Surrogate-model predictions

Calculations on the nearest-neighbour configuration of the Na interstitial and a single Hf atom replacing Al in θ-Al2O3 with ML-HSE06 (remark: shallow levels aren't counted) yield a transition level for +2/0 relative to the VBM of 4.96 eV. Calculations on H on interstitial sites, q = -1 in SiO2 (P3221) (α-quartz) with estimated HSE06 yield a kinetic barrier to long-range diffusion of 0.76 eV. Calculations on interstitial Bi, q = +5 in rutile TiO2 with ML-predicted HSE06 yield a migration energy of 1.83 eV. Calculations on the Ca_Hf substitutional defect directly beside the Be_Hf substitutional defect in monoclinic HfO2 with estimated HSE06 (remark: shallow levels aren't counted) yield a -2/-4 ionization level above the VBM of 2.29 eV.